Estimates, from a fitted model

For each compound: ML-estimated in-plane lattice constant [ångströms]; ML-estimated bulk modulus K [gigapascals]; ML-estimated formation energy [eV/atom]
Pr$_{2}$N (No. 194): 3.857, 68, -1.04
CeNiSb (No. 194): 4.399, 75, -0.92
DyISi (No. 191): 4.170, 26, -1.15
Ho$_{4}$Mg$_{0.95}$F$_{0.05}$Ni (No. 216): 14.40, 53, -0.29
Cs4Ge23 (Pm-3n): 10.55, 54, -0.10
Ba$_{2}$GdFe$_{3}$O$_{8}$ (No. 123): 3.896, 130, -2.58
NaLi3SiS4 (I41/a): 9.12, 34, -1.34
InAuSe$_{2}$ (No. 216): 6.35, 55, -0.35
RbScSe$_{2}$ (No. 166): 3.998, 44, -1.83
Cs$_{3}$Bi$_{1.5}$Sb$_{0.5}$Br$_{9}$ (No. 164): 8.81, 13, -1.34
SrGe2W2 (I4/mmm): 4.736, 100, -0.19
RbBaCl3 (Pm-3m): 5.445, 21, -2.65
SrZnSn (No. 186): 4.617, 44, -0.51
YGeAg (No. 189): 7.12, 90, -0.70
Mn3Ge0.2N0.8 (I-4): 5.217, 140, -0.27
Au$_{2}$Co (No. 123): 3.024, 170, 0.09
NdIrAu (No. 189): 7.20, 140, -0.68
LuGa$_{2}$IO$_{4}$ (No. 123): 4.369, 90, -2.49
EuNO$_{4}$ (No. 225): 7.37, 70, -1.67
Cs$_{2}$BCl$_{6}$ (No. 225): 10.41, 9, -1.66
vacancy-ordered double perovskite TiRb2I6: 11.42, 12, -1.26
Ce$_{2}$S$_{2}$BGe (No. 109): 5.945, 80, -1.56
NaSbTeO$_{6}$ (No. 227): 8.49, 90, -1.54
Mn$_{3}$Sb$_{4}$(OF)$_{6}$ (No. 217): 8.91, 66, -2.14
LiMgAsRu (No. 216): 6.291, 90, -0.51
As$_{7}$Ba$_{3}$O$_{15}$ (No. 193): 8.77, 32, -1.96
GdPd$_{4}$Ga (No. 191): 5.279, 140, -0.78
CePS$_{4}$ (No. 142): 10.18, 45, -1.31
Tl$_{6}$AsVSe$_{8}$ (No. 115): 9.17, 25, -0.37
Ag$_{3}$Ta$_{2}$Cl$_{9}$ (No. 194): 6.55, 23, -1.19
Sr$_{2}$ScVO$_{6}$ (No. 225): 7.57, 150, -3.31
CoNi$_{2}$O$_{4}$Zn (No. 225): 4.540, 180, -1.41